Machine-learning estimates for possibly hypothetical materials (not first-principles results)

Compound  Functional  Remark  n-type Schottky barrier [eV]
hexagonal Re(0001)/monoclinic NdSe2(100)  ML-r2SCAN+rVV10 with HSE06 band edges  this method failed a lab check; 4f levels left out  -0.23